Estimates for ideal, clean interfaces

Crystal, Method, Work of separation [J/m2]
TiGe₂(111) (Fddd)/YSe(100) (Fm-3m), ML-predicted r2SCAN+rVV10, 1.37